Output of a DFT surrogate for known or invented materials (not first-principles results)

F₆MnRb₄ [R-3c, No. 167]
functional: ML-r2SCAN+U shifted to the HSE06 gap
n⊥c (λ = 589 nm): 1.45

At₇Mn₂Rb₃ [I4/mmm, No. 139]
functional: ML-r2SCAN+U+rVV10 shifted to the HSE06 gap
n⊥c (λ = 589 nm): 2.17

O₉Sr₃U₂V [P-3m1, No. 164]
functional: ML-r2SCAN+U shifted to the HSE06 gap
n⊥c (λ = 589 nm): 2.39

Cs₂HgK₂Sb₂ [R-3m, No. 166]
functional: ML-r2SCAN+rVV10 shifted to the HSE06 gap
n⊥c (λ = 589 nm): 2.56

CuF₆FeMg [P4₂nm, No. 102]
functional: ML-r2SCAN+U shifted to the HSE06 gap
n⊥c (λ = 589 nm): 1.265

RbLaCl2F2 [P4/mmm]
functional: ML-r2SCAN+rVV10 shifted to the HSE06 gap
n⊥c (λ = 589 nm): 1.65

Nb₂O₈Sr₃ [R-3m, No. 166]
functional: ML-r2SCAN shifted to the HSE06 gap
n⊥c (λ = 589 nm): 1.91

AsMoO₆Rb [P312, No. 149]
functional: ML-r2SCAN shifted to the HSE06 gap
n⊥c (λ = 589 nm): 2.15

As₂CaO₈V [P-3m1, No. 164]
functional: ML-r2SCAN+U shifted to the HSE06 gap
n⊥c (λ = 589 nm): 1.97

InKPaI6 [P-31c]
functional: ML-r2SCAN+rVV10 shifted to the HSE06 gap
n⊥c (λ = 589 nm): 2.04

AlLuNdO₇P [P6₃cm, No. 185]
functional: ML-r2SCAN shifted to the HSE06 gap
n⊥c (λ = 589 nm): 1.83

Ac₂Cl₂Ge [P-3m1, No. 164]
functional: ML-r2SCAN+rVV10 shifted to the HSE06 gap
n⊥c (λ = 589 nm): 2.61

Ca5P3F [I4/mcm]
functional: ML-r2SCAN+rVV10 shifted to the HSE06 gap
n⊥c (λ = 589 nm): 3.21

InO₆PdSb [P4₂nm, No. 102]
functional: ML-r2SCAN shifted to the HSE06 gap
n⊥c (λ = 589 nm): 2.49

CaIKSe [R-3m, No. 166]
functional: ML-r2SCAN+rVV10 shifted to the HSE06 gap
n⊥c (λ = 589 nm): 2.02

AcBe₂H₈Li [P-3, No. 147]
functional: ML-r2SCAN shifted to the HSE06 gap
n⊥c (λ = 589 nm): 1.98

CaF₆Hf [R-3m, No. 166]
functional: ML-r2SCAN shifted to the HSE06 gap
n⊥c (λ = 589 nm): 1.43

Cs₂S₁₂Te₃Zr [R-3m, No. 166]
functional: ML-r2SCAN shifted to the HSE06 gap
n⊥c (λ = 589 nm): 3.39

CuGa₃O₆ [R-3, No. 148]
functional: ML-r2SCAN shifted to the HSE06 gap with spin–orbit coupling
n⊥c (λ = 589 nm): 2.75

CdH₄Mo₄O₁₅ [P-3, No. 147]
functional: ML-r2SCAN+U shifted to the HSE06 gap
n⊥c (λ = 589 nm): 1.98

Mg2VWO6 [P-4m2]
functional: ML-r2SCAN+U shifted to the HSE06 gap
n⊥c (λ = 589 nm): 2.04

Ir₄Mg₂O₁₅Sr₆ [R-3, No. 148]
functional: ML-r2SCAN shifted to the HSE06 gap
n⊥c (λ = 589 nm): 1.78

Ce₃LaRb₄S₈ [R-3m, No. 166]
functional: ML-r2SCAN+rVV10 shifted to the HSE06 gap
n⊥c (λ = 589 nm): 2.07

N₈Na₄Np₃Pa [R-3m, No. 166]
functional: ML-r2SCAN shifted to the HSE06 gap
n⊥c (λ = 589 nm): 3.04

Li₃LuO₈V₂ [P-3m1, No. 164]
functional: ML-r2SCAN shifted to the HSE06 gap
n⊥c (λ = 589 nm): 1.95

Ag₃O₂Rb [R-3m, No. 166]
functional: ML-r2SCAN shifted to the HSE06 gap
n⊥c (λ = 589 nm): 2.36

BiGaO₂Se [P4mm, No. 99]
functional: ML-r2SCAN shifted to the HSE06 gap
n⊥c (λ = 589 nm): 2.92

Ge₂MnNa₂S₆ [I4/mcm, No. 140]
functional: ML-r2SCAN+rVV10 shifted to the HSE06 gap
n⊥c (λ = 589 nm): 2.19

Hf₂O₆Si [P4₂/mnm, No. 136]
functional: ML-r2SCAN shifted to the HSE06 gap
n⊥c (λ = 589 nm): 1.99

BaO₁₂Sb₂Se₄ [I4/m, No. 87]
functional: ML-r2SCAN+U shifted to the HSE06 gap
n⊥c (λ = 589 nm): 2.00

CaMn₂O₄ [I4₁/amd, No. 141]
functional: ML-r2SCAN+U shifted to the HSE06 gap
n⊥c (λ = 589 nm): 2.13

Ni₂O₄Sr [I4₁/a, No. 88]
functional: ML-r2SCAN shifted to the HSE06 gap
n⊥c (λ = 589 nm): 2.82